Neural-network predictions for materials that may not exist (not first-principles results):

Calculations on amorphous (TiO2)0.851(Bi2O3)0.08(Ta2O5)0.069 with ML-r2SCAN+rVV10 (remark: a learned potential made the glass) yield a ρ of 5.40 g/cm3. With ML-r2SCAN+rVV10, we obtain for Ti at infinite dilution in rhombohedral elemental gallium (Ga) (space group R-3m) a heat of solution ΔH_sol from the pure element of -0.41 eV. Calculations on trigonal Hg4ScY3Cs4Cl24 (space group P312) with ML-r2SCAN+rVV10 yield a hole eff. mass of 10.8 m_e. With an ML model of the study of adsorption in HSE06+D4 (starting from r2SCAN's structures), we obtain for the (0001) facet of hexagonal Ni2Sn3Te6Pd5 (space group P-6m2) an adsorption energy E_ads of OH calculated using HSE06 with the D4 dispersion correction of 0.63 eV. With ML-r2SCAN, we obtain for a neutral N vacancy in Au2Ta12N11 (space group P63/mmc) (N-rich) a formation energy of 1.52 eV. With ML-r2SCAN+rVV10, we obtain for amorphous Zn58Fe20Si12Al10 oxide (remark: a learned potential made the glass) a ρ of 4.73 g/cm3. With ML-r2SCAN, we obtain for Sb on InAlP2(001) an areal energy density of the interface of 0.57 J m⁻². With ML-r2SCAN+rVV10, we obtain for Ba2Be2Sn4As5P3 (space group P21) an elastic shear modulus of 31.7 GPa. With ML-HSE06, we obtain for the (114) surface of LiSrWF8 (space group I-4) (from the bulk band edges) an ionization potential (IP) of 6.85 eV. With ML-r2SCAN+U, we obtain for Ba4Mn3ZrO12 (space group R-3m) an estimated energy band gap of 2.71 eV. With ML-r2SCAN, we obtain for trigonal Ru4V18Al12Ti3Y21 (space group P3m1) a bulk modulus K of 80 GPa. With ML-r2SCAN+U, we obtain for monoclinic WCrLaNiO6 (space group Pc) an estimated energy band gap of 1.29 eV.